{"compound": "Rh4DyGe4", "space_group": "No. 137", "method": "ML-DFT-r2SCAN", "elastic tensor component C66 [GPa]": 63.8}
{"compound": "Zn2CeY3", "space_group": "No. 123", "method": "ML-DFT-r2SCAN", "elastic tensor component C66 [GPa]": 38.4}
{"compound": "Mg6BiAs3P2", "space_group": "C2/m", "method": "ML-r2SCAN+rVV10", "elastic tensor component C66 [GPa]": 31.9}
{"compound": "C4H7CdBr3O6S", "space_group": "No. 2", "method": "ML-r2SCAN+rVV10", "elastic tensor component C66 [GPa]": 7.9}